Neural-network predictions.

When Fr3CsNi4As4O16 in Pc is calculated with ML-r2SCAN+U (remark: without LO-TO splitting), the top optical phonon is 870 cm⁻¹.
When Gd at the Sr position in ZnSr2O3 in Pnma is calculated with ML-DD-RSH-CAM (remark: further charges may be stable; 4f levels left out), the transition level above valence band (+1/0) is 5.86 eV.
We ran ML-r2SCAN+D3 on Te0.65Ge0.3Sb0.05 glass (remark: a learned potential made the glass) and found that its formation energy is 0.05 eV/atom.
When Ga0.38S0.21Te0.21Ge0.12Se0.08 glass is calculated with an ML model of a learned potential, the density is 4.50 g/cm³.
We ran ML-r2SCAN+rVV10 on Sn0.61Te0.14Hf0.15Ga0.1Ox glass (remark: a learned potential made the glass) and found that its Young's modulus is 116 GPa.
When K9Rb4Ta2Ag3S17 in R-3c is calculated with ML-r2SCAN+rVV10, the hole mass is 10.1 m_e.
We ran ML-r2SCAN+rVV10 with HSE06 band edges on the tetragonal Sr2ZnN2(001)/cubic InAs(100) heterojunction and found that its valence offset (film less substrate) is 0.00 eV.
When the AlAgNb2Se6 homobilayer is calculated with ML-r2SCAN+rVV10 (remark: this method failed a lab check), the work of separation is 0.337 J/m².
When amorphous Si11Sn33S56 is calculated with ML-r2SCAN (remark: a learned potential made the glass), the static dielectric constant is 18.7.
We ran ML-r2SCAN+rVV10 on SnH2N2 in Im-3m and found that its energy of formation is 0.00 eV per atom.
We ran ML-r2SCAN on a neutral C monovacancy in Zr4TiC4 in C2/m (C-rich) and found that its defect formation energy is 2.27 eV.
When Ti3Rh5 on AlP(110) is calculated with ML-r2SCAN, the interface energy is 0.73 J/m².
We ran ML-r2SCAN on Sc7CCl12 in Ibam and found that its shear modulus is 24.8 GPa.
We ran ML-r2SCAN on Nb3Ti7As2S5 in Imm2 and found that its plasma frequency is 2.61 eV.
We ran ML-r2SCAN with hybrid band edges on 4H-SiC covered by a-DyO1.09N0.27 (remark: a learned potential made the glass; this method failed a lab check; 4f levels left out) and found that its electron barrier is -0.30 eV.
When Ca6PoSe5 in C2/m is calculated with ML-HSE06, the estimated band gap is 2.51 eV.
When a (212)-oriented surface of Ag3V4Al2O6 in P4/mmm is calculated with ML-r2SCAN, the surface energy is 1.41 J/m².
When a NSb gate electrode on a-Al2O3 is calculated with ML-r2SCAN (remark: a learned potential made the glass; this method failed a lab check), the effective work function is 4.13 eV.
When a Ta3Ni gate electrode on a-HfSiO4 is calculated with ML-r2SCAN (remark: a learned potential made the glass), the unrelaxed work of separation is 2.08 J/m².
When ZnPdIrHf in Pnma is calculated with ML-r2SCAN, the estimated band gap is 0.00 eV.
When KMg2CoO6 in P1 is calculated with ML-r2SCAN+U, the estimated band gap is 0.87 eV.
We ran ML-HSE06 on F at the S position in ordered Mg0.8Cd0.2S in I-4m2 (remark: further charges may be stable) and found that its transition level above valence band (+1/0) is 2.82 eV.
We ran ML-r2SCAN on Pt3Pd3Fe9Y6C4 in Ima2 (remark: without LO-TO splitting) and found that its top optical phonon is 767 cm⁻¹.
When a crystalline IrPt gate electrode on a-HfO2, interfacial oxygen 7 nm⁻² is calculated with ML-r2SCAN (remark: a learned potential made the glass; this method failed a lab check), the effective work function is 6.29 eV.